Estimated by a model fitted to DFT

surrogate hybrid DFT (HSE06) run on 4H-SiC, Cu-F pair (Cu(i)–F(i)) finished: association energy for (Cu(i)–F(i))[0] from Cu(i)[1+] + F(i)[1-] (energy cost of separating the pair) = 0.92 eV
ML-estimated hybrid DFT (HSE06) run on monoclinic HfO2 (space group P2_1/c, No. 14), Ca-N pair (Ca(Hf)–N(i)) finished: association energy for (Ca(Hf)–N(i))[0] from Ca(Hf)[2-] + N(i)[2+] (energy cost of separating the pair) = 1.7 eV
estimated DFT (r2SCAN) run on ZrO2 (space group P42/nmc), Si migration by the vacancy mechanism, tetragonal, on Zr's site, paired with a vacancy of Zr, charge -4 finished: migration barrier = 3.23 eV
surrogate DFT (r2SCAN) run on fcc Al, Hf–vacancy pair moving on the Al sublattice finished: migration barrier = 1.83 eV
estimated hybrid DFT (HSE06) run on c-Si, Co-Cr pair (Co(i)–Cr(i)) finished: association energy for (Co(i)–Cr(i))[2+] from Co(i)[1+] + Cr(i)[1+] (energy cost of separating the pair) = -0.09 eV
ML-estimated hybrid DFT (HSE06) run on BAs (space group F-43m), Si migration by the interstitial mechanism, zinc-blende, charge 0 finished: migration barrier = 1.24 eV
ML-predicted hybrid DFT (HSE06) run on 2H-MoS2 (space group P6_3/mmc, No. 194), Ga-Ta pair (GaMo–TaMo) (remark: shallow levels aren't counted) finished: (2-/3-) defect level above the top of the valence band = 0.97 eV
estimated hybrid DFT (HSE06) run on 2H-WS2, F-Ta pair (FS–TaW) finished: association energy for Fermi level in the middle of the gap (energy cost of separating the pair) = 0.9 eV
surrogate hybrid DFT (HSE06) run on zinc-blende GaP (space group F-43m), Cl on P's site next to S on P's site finished: association energy for Fermi level at the conduction band minimum (energy cost of separating the pair) = 0.32 eV
ML-estimated DFT (r2SCAN) run on corundum Al2O3, diffusion of interstitial Nb, q=+2 finished: migration barrier = 3.26 eV
ML-hybrid DFT (HSE06) run on α-quartz SiO2 (space group P3221), F on O's site next to interstitial Si finished: association energy for (F(O)–Si(i))[0] from F(O)[0] + Si(i)[0] (energy cost of separating the pair) = 3.19 eV
surrogate hybrid DFT (HSE06) run on wurtzite AlN (space group P63mc), B on Al's site next to Se on N's site (remark: shallow levels aren't counted) finished: (4+/1+) defect level above the top of the valence band = 0.17 eV
ML-predicted hybrid DFT (HSE06) run on InGaZnO4 (space group P2/m), Mg on Zn's site next to P on Ga's site, an ordered alloy finished: association energy for Fermi level at the valence band maximum (energy cost of separating the pair) = 0.06 eV
ML-hybrid DFT (HSE06) run on sinoite (Si2N2O), P-S pair (PO–SN) (remark: shallow levels aren't counted) finished: (2+/1+) defect level below the bottom of the conduction band = 6.03 eV
ML-predicted hybrid DFT (HSE06) run on wurtzite GaN (space group P63mc), P on Ga's site next to interstitial C finished: association energy for (P(Ga)–C(i))[4+] from P(Ga)[2+] + C(i)[2+] (energy cost of separating the pair) = -1.65 eV
ML-predicted DFT (r2SCAN) run on orthorhombic YF3, diffusion of interstitial Pt, q=+1 finished: migration barrier = 1.38 eV